ordered Hf₀.₇₅Ti₀.₂₅N (Pm-3m), (110) surface by ML-r²SCAN -> surface energy 2.2 J/m2
tetragonal NbP(001) on a cubic LiF(100) substrate by ML-r2SCAN+rVV10 with HSE06 band edges (remark: this method failed a lab check) -> electron barrier 4.6 eV